Estimates from a network trained on simulations.

Calculations on orthorhombic AgAs6F5 (Cmcm, orthorhombic) with ML-r²SCAN and r²SCAN+rVV10 yield a highest polar longitudinal frequency of 520 cm-1.